Machine-learning estimates, not calculations

ML-predicted r2SCAN predicts that Mg on N moving with a neighbouring V_N in rock-salt ZrN has an energy barrier for diffusion (excluding formation) of 3.97 eV. ML-r2SCAN gives Lu on the Si site paired with a Si vacancy [-1] in SiC (3C) a hopping barrier for long-range diffusion of 4.67 eV.